Estimated by a model fitted to DFT

ML-estimated HSE06 predicts that the interstitial Fe atom carrying total charge 0 in monoclinic HfO2 has a migration energy of 2.33 eV. ML-HSE06 gives a nearest-neighbor pair of an extra, interstitial Li atom and Ge on the In site in zinc-blende InP a pair binding energy (Ge_In(+1) + Li_i(+1) → Ge_In–Li_i(+2)) of -0.36 eV. estimated HSE06 gives As on Sn's site next to Si on O's site in alpha-SnO [P4/nmm] a binding energy for all-neutral constituents of 1.08 eV. surrogate HSE06 predicts that As on Si's site next to N on Si's site in zinc-blende SiGe (an ordered alloy) has a defect-pair binding energy for As_Si(+1) + N_Si(-1) → As_Si–N_Si(0) of 0.55 eV. estimated HSE06 predicts that substitutional O on the S site directly beside Cr at an interstitial site in 2H-MoS2 (remark: shallow levels aren't counted) has a +2/+1 ionization level above the VBM of 0.71 eV. surrogate HSE06 predicts that Al on Si's site next to N on O's site in alpha-quartz SiO2 [P3221] has a pair binding energy at total charge +2 of 2.66 eV. surrogate HSE06 predicts that a complex of P occupying one Zr site and Mn on the Zr sublattice at nearest-neighbour separation in monoclinic ZrO2 (remark: shallow levels aren't counted) has a transition level above valence band (-1/-3) of 4.48 eV. surrogate r2SCAN predicts that interstitial Cr diffusion in GaN [P63mc] (wurtzite, charge +1) has a rate-limiting migration barrier of 1.39 eV. surrogate HSE06 gives the Fe_W-Te_Se pair in bulk 2H-WSe2 a binding energy (positive if they attract) (between neutral defects) of 0.05 eV. ML-HSE06 gives Te substituting for O with a single Li atom replacing Zn as its nearest neighbour in wurtzite ZnO (remark: shallow levels aren't counted) a 0/-1 charge-state transition energy above the VBM of 1.44 eV. ML-estimated HSE06 gives the P_C-K_i complex in C [Fd-3m] (remark: shallow levels aren't counted) a +2/+1 level relative to the VBM of 3.34 eV. ML-predicted HSE06 gives Sc on the Hf sublattice adjacent to Li at a site normally held by Zr in HfZrO4 [Pc] (an ordered alloy) a binding energy (attraction positive) for Li_Zr(-3) + Sc_Hf(-1) → Li_Zr–Sc_Hf(-4) of -0.37 eV. ML-HSE06 predicts that a Mn atom at an interstitial site beside a Co_i interstitial in silicon (remark: shallow levels aren't counted) has a transition level above valence band (+2/+1) of 0.56 eV. ML-estimated HSE06 predicts that a nearest-neighbor pair of Sn in place of one Ga atom and Li substituting for In in CuAu-I ordered InGaAs2 [P-4m2] (an ordered alloy) (remark: shallow levels aren't counted) has a transition level for 0/-1 relative to the VBM of 0 eV. ML-predicted HSE06 predicts that Sr replacing a Ga atom paired with interstitial Ga in monoclinic Ga2O3 (remark: shallow levels aren't counted) has a transition level for +2/0 relative to the VBM of 4.03 eV. ML-estimated HSE06 gives the first-neighbour pair formed by Mo on the Si sublattice and the Cr interstitial in sinoite (Si2N2O) a pair binding energy at total charge 0 of 1.25 eV. ML-estimated HSE06 gives a molybdenum atom occupying an indium site next to a chlorine interstitial in cubic In2O3 a binding energy associated with Mo_In(+1) + Cl_i(+1) + e⁻ → Mo_In–Cl_i(+1) of 0.12 eV. surrogate r2SCAN predicts that the Li_Al–V_Al complex in the -5 charge state in zinc-blende AlAs has a migration barrier of 1.68 eV. ML-predicted HSE06 predicts that Ca in place of one Si atom paired with the Zr vacancy in zircon-type ZrSiO4 has a fixed-charge binding energy for Ca_Si(-2) + v_Zr(-4) → Ca_Si–v_Zr(-6) of -1.47 eV. estimated hybrid DFT (HSE06) predicts that a complex of vanadium in an interstitial position and hydrogen in an interstitial position in anatase (TiO$_2$) has an association energy for ($\mathrm{H_{i}}$-$\mathrm{vanadium_{i}}$)$^{2+}$ formed from $\mathrm{H_{i}}^{+}$ + $\mathrm{vanadium_{i}}^{+}$ (positive = bound) of 0.05 eV. surrogate HSE06 gives the Zn-on-Si substitution with a single Ga atom replacing C as its nearest neighbour in 4H-SiC [P63mc] (remark: shallow levels aren't counted) a +2/+1 thermodynamic level below the CBM of 3.1 eV. estimated HSE06 gives Re on the Sn sublattice and the Mg-on-Sn substitution on neighbouring sites in rutile SnO2 [P42/mnm] a binding energy (Fermi level at the conduction band's bottom) of 1.51 eV. ML-estimated HSE06 gives the interstitial Sb atom [-1] in WS2 (bulk 2H) a migration energy of 0.91 eV. estimated HSE06 gives Pd interstitial with charge +2 in orthorhombic YF3 a rate-limiting migration barrier of 1.7 eV. ML-estimated HSE06 gives the Sc_Y-Ni_i pair in cubic Y2O3 [Ia-3] (remark: shallow levels aren't counted) a transition level above valence band (+1/0) of 3.15 eV. surrogate HSE06 predicts that Ta on the Al sublattice adjacent to the Si_N substitutional defect in wurtzite AlN has an energy gain upon Si_N(-1) + Ta_Al(+1) → Si_N–Ta_Al(0) of 1.43 eV. ML-predicted HSE06 gives the Al_Ga-P_In pair in InGaZnO4 [P2/m] (an ordered alloy) a charge-neutral pair binding energy of 0.09 eV. ML-predicted HSE06 predicts that magnesium substituting for zinc next to a tellurium vacancy in zinc-blende ZnTe has a pair binding energy for a Fermi level at mid-gap of 0.35 eV. ML-predicted HSE06 predicts that a Ca_Al substitution next to an O atom at an interstitial site in alpha-Al2O3 [R-3c] (remark: shallow levels aren't counted) has a transition level below conduction band (+1/0) of 7.2 eV. ML-predicted HSE06 predicts that the Zr_Si-Li_i complex in β-Si3N4 [P63/m] has a charge-neutral pair binding energy of 1.78 eV. ML-estimated HSE06 predicts that a nearest-neighbor pair of Ru in place of one Ge atom and In substituting for Ge in germanium (remark: shallow levels aren't counted) has a thermodynamic charge transition level (+1/0) from the valence band of 0.57 eV. surrogate HSE06 predicts that Fe on interstitial sites in charge state 0 in zinc-blende ZnSe has a hopping barrier for long-range diffusion of 0.49 eV.